Estimates for ideal, clean interfaces

ML-estimated r2SCAN+rVV10 predicts that Fm-3m NaI(110) covered by Pm-3m YbIn(110) (remark: this method failed a lab check: work of separation) has a work per unit area to separate the interface into two free surfaces of 0.61 J/m².
ML-estimated r2SCAN+rVV10 predicts that Pmmn CuTe(001) covered by R-3m Y2C(0001) has a work per unit area to separate the interface into two free surfaces of 2.15 J/m².
ML-estimated r2SCAN+rVV10 predicts that P6/mmm TaB2(10-12) covered by P4/mbm Hf3Ge2(110) has a work per unit area to separate the interface into two free surfaces of 4.14 J/m².
ML-estimated r2SCAN+rVV10 gives C2/m Al2O3(100) covered by Cmcm NbB(010) (remark: this method failed a lab check: work of separation) a work per unit area to separate the interface into two free surfaces of 1.09 J/m².
ML-estimated r2SCAN+rVV10 predicts that the interface between Al(111) and orthorhombic perovskite-structured YAlO3(001) (remark: this method failed a lab check: a work of adhesion's change between two substrates) has a reversible work per unit area to separate the interface into two free surfaces of 1.27 J/m².
ML-estimated r2SCAN+rVV10 gives F-43m InSb(110) covered by Fm-3m LaMg3(110) (remark: this method failed a lab check: work of separation) a work per unit area to separate the interface into two free surfaces of 1.37 J/m².
ML-estimated r2SCAN+rVV10 gives R-3m PtCoO2(0001) on P63mc BeO(0001)B (remark: this method failed a lab check: work of separation) a work per unit area to separate the interface into two free surfaces of 3.08 J/m².
ML-estimated r2SCAN+rVV10 predicts that P-4m2 AlInP2(100) [zincblende (110)] covered by Fm-3m Fe3Si(110) (remark: this method failed a lab check: work of separation) has a work per unit area to separate the interface into two free surfaces of 2.36 J/m².